Estimates for ideal, clean interfaces

Within ML-r2SCAN+rVV10, a hexagonal Cd(0001)/MAX-phase Zr<sub>2</sub>InN(0001) junction is found to have a work of separation (WoS) of 2.44 J/m^2.
P63/mmc AlTi4N3(0001) on Fm-3m ZrB12(111) was studied in ML-r2SCAN+rVV10, where its work of separation (WoS) equals 8.32 J/m^2.
a tetragonal BaO<sub>2</sub>(001)/tetragonal AuI(001) junction was studied in ML-r2SCAN+rVV10, where its work of separation (WoS) equals 0.28 J/m^2.
Within ML-r2SCAN+rVV10, a tetragonal WSi<sub>2</sub>(001)/orthorhombic Zr<sub>2</sub>Se(010) junction is found to have a work of separation (WoS) of 3.17 J/m^2.